Surrogate-model predictions for real and hypothetical materials:

ML-DFT-r2SCAN gives Sr2Ti4ClO9F3 (P21/m) (at 300 K) a lattice thermal conductivity (c) of 1.4 W/(m K).